ML estimates for possibly hypothetical materials (not first-principles results):

Sn8Ga12YNd3 (R-3m, rhombohedral) by ML-r2SCAN meta-GGA => imaginary permittivity ε″ at 633 nm 31.2
Ru3Sr2 (Cmce, orthorhombic) by ML-r2SCAN meta-GGA => imaginary permittivity ε″ at 633 nm 20.8
Pd9Cr2Sb (P4/mmm, tetragonal) by ML-r2SCAN meta-GGA => imaginary permittivity ε″ at 633 nm 22.8
LaMg6Si2 (P4/mmm) by ML-r2SCAN meta-GGA => imaginary permittivity ε″ at 633 nm 28.0